Estimated by a model fitted to DFT

Task: estimate the estimated r2SCAN+rVV10 result for Ni3N (10-11) [P6322]/Sr2Ru3O10 (100) [C2/m].
Answer: ideal work of separation 2.43 J m⁻²